Estimates, from a fitted model

# ML-estimated C33 [GPa]; ML-estimated volume per atom [Å³]; ML-estimated total thermal conductivity [W/(m K)]; ML-estimated ΔH_f [eV/atom]
ScAlCo4 263 13.1 20.1 -0.38
Ho0.7Er0.3 (P63/mmc, No. 194) 79 31 9.0 -0.09
Co0.99Mn0.01Se2H2 33.8 16.1 3.22 -0.21
P4Si3 123 19.0 12.0 -0.23
Ag2CuO2Sr2 136 18.3 1.77 -1.42
CeMgS 107 24 6.1 -1.51
MoO6Sc2 322 11.6 5.8 -3.04
B2Co2NbTe 228 12.8 17.0 -0.45
Bi2Sr 66 33 11.0 -0.67
In2SiSe 75 28 4.38 -0.30
CsLaSe2 58 36 1.46 -2.03
Sc12Se 100 24 6.4 -0.39
DyH7Ni2 167 7.4 16.4 -0.29
MgAl2 108 18.7 149 -0.04
F2 11.0 15.2 2.33 -0.22
Mg0.83Mn0.17O2H2 (P-3m1, No. 164) 62 8.2 5.2 -1.80
CrSO2 (R-3m) 230 13.2 7.5 -1.68
Bi2O6RuZn 182 12.9 1.74 -1.33
CrC2 354 8.3 28.5 0.20
Al2GeSe 92 24 11.4 -0.47
SrPtAl (P-62m) 106 22 22.0 -0.88
CCu 423 11.7 20.2 0.48
AgLaO2 197 19.3 4.75 -2.40
NdNi2B2N 282 11.2 24.6 -0.74
CoI3 29.6 34 1.08 -0.26
Ga2HoNNi2 242 13.7 22.4 -0.76